# Surrogate-model predictions for known or invented materials (not calculations)

[ML-r²SCAN+rVV10] Pa-3 RuS2(100) grown on I4_1md TaAs(001) (remark: this method failed a lab check): work of separation = 3.72 J m⁻²